At the ML-DFT-r2SCAN level, SrCaNi6As8Au6 (space group P1) shows an electrical resistivity times electron mean free path (ρ·λ) for transport along the best axis of 19 ×10⁻¹⁶ Ω m². According to ML-r2SCAN+rVV10, tetragonal Cd2SnAs2 (space group I4cm, #108) has an electrical resistivity times electron mean free path (ρ·λ) for transport along the best axis of 42 ×10⁻¹⁶ Ω m². At the ML-DFT-r2SCAN level, monoclinic Ca4Mg5Mn (space group C2/m, #12) shows an electrical resistivity times electron mean free path (ρ·λ) for transport along the best axis of 17 ×10⁻¹⁶ Ω m². According to ML-DFT-r2SCAN, rhombohedral PdCu4 (space group R3m, #160) has an electrical resistivity times electron mean free path (ρ·λ) for transport along the best axis of 8 ×10⁻¹⁶ Ω m². At the ML-DFT-r2SCAN level, orthorhombic La2Ga5Zn5 (space group Amm2, #38) shows an electrical resistivity times electron mean free path (ρ·λ) for transport along the best axis of 20 ×10⁻¹⁶ Ω m². At the ML-DFT-r2SCAN level, tetragonal Mg3Pd4Ga (space group I4/mmm, #139) shows an electrical resistivity times electron mean free path (ρ·λ) for transport along the best axis of 9 ×10⁻¹⁶ Ω m². At the ML-DFT-r2SCAN level, monoclinic Sr2Ru2Si2C (space group C2/m, #12) shows an electrical resistivity times electron mean free path (ρ·λ) for transport along the best axis of 15 ×10⁻¹⁶ Ω m². At the ML-DFT-r2SCAN level, Mg2RhIn2 (space group Ibam) shows an electrical resistivity times electron mean free path (ρ·λ) for transport along the best axis of 12 ×10⁻¹⁶ Ω m².